Output of a DFT surrogate for known or invented materials (not simulated directly)

compound & symmetry & system & method & result \\
\hline
Ga7BC4O4 & P-1 & temperature: 300 K & ML-r²SCAN & lattice thermal conductivity without isotope scattering 15 W/m·K \\
Ga3BO6 & Cmc21 & temperature: 300 K & ML-r²SCAN & lattice thermal conductivity without isotope scattering 6 W/m·K \\
magnesium tin oxide Mg4Sn4O11 & Pm & temperature: 300 K & ML-r²SCAN & lattice thermal conductivity without isotope scattering 4 W/m·K \\
rubidium gallium rhodium fluoride RbGaRhF7 & C2/c & temperature: 300 K & ML-r²SCAN & lattice thermal conductivity without isotope scattering 1.4 W/m·K \\
Tl2GeS4 & C2/m & temperature: 300 K & ML-r²SCAN+rVV10 & lattice thermal conductivity without isotope scattering 0.5 W/m·K \\
Na2PbO3 & Pnma & - & ML-r²SCAN & directionally averaged lattice thermal conductivity κ_l at room temperature for a monoisotopic composition (Peierls–Boltzmann equation, r2SCAN) 2.6 W/m·K \\
Cd3Mn2Te5 & I-4m2 & at 300 K & ML-r²SCAN & lattice thermal conductivity without isotope scattering 4 W/m·K \\
Ba6YAl(BO3)6 & R-3 & temperature: 300 K & ML-r²SCAN & lattice thermal conductivity without isotope scattering 2.3 W/m·K \\
strontium gold fluoride SrAu2F8 & Pnnm & temperature: 300 K & ML-r²SCAN+rVV10 & lattice thermal conductivity without isotope scattering 1.1 W/m·K \\
rubidium yttrium silver oxide RbY2AgO4 & P-3m1 & temperature: 300 & ML-r²SCAN & directionally averaged lattice thermal conductivity κ_l at room temperature for a monoisotopic composition (Peierls–Boltzmann equation, r2SCAN) 9 W/m·K \\
Sr2SnGeAs4 & Ama2 & - & ML-r²SCAN & directionally averaged lattice thermal conductivity κ_l at room temperature for a monoisotopic composition (Peierls–Boltzmann equation, r2SCAN) 0.9 W/m·K \\
NaAgBaSnSe4 & Ama2 & temperature: 300 & ML-r²SCAN & directionally averaged lattice thermal conductivity κ_l at room temperature for a monoisotopic composition (Peierls–Boltzmann equation, r2SCAN) 0.5 W/m·K \\